amorphous LaScOxNy (La:Sc = 50:50, O:N = 78:22) by ML-r²SCAN (remark: a learned potential made the glass) => static relative permittivity εr 25.4
amorphous AlZrOxNy (Al:Zr = 71:29, O:N = 70:30) by ML-r²SCAN (remark: a learned potential made the glass) => static relative permittivity εr 14.1
amorphous Zr0.52Si0.28Ta0.2O2.1 by ML-r²SCAN (remark: a learned potential made the glass) => static relative permittivity εr 14.8
amorphous Nb46Hf40Co14 oxide by ML-r²SCAN (remark: a learned potential made the glass) => static relative permittivity εr 19.8
amorphous La0.72Si0.12Hf0.1Ti0.06O1.64 by ML-r²SCAN (remark: a learned potential made the glass) => static relative permittivity εr 22.7
amorphous Ti0.33Al0.3La0.22Te0.15O1.74 by ML-r²SCAN (remark: a learned potential made the glass) => static relative permittivity εr 18.8
amorphous SiLuOxNy (Si:Lu = 52:48, O:N = 76:24) by ML-r²SCAN (remark: a learned potential made the glass) => static relative permittivity εr 10.7
amorphous Sc0.54B0.46O1.5 by ML-r²SCAN (remark: a learned potential made the glass) => static relative permittivity εr 11.7